Learned estimates of DFT results for known or invented materials (not simulated directly):

- triclinic CuH10V4O16 [P-1]: ML-r²SCAN+rVV10 hole density of states mass 10.4 m_e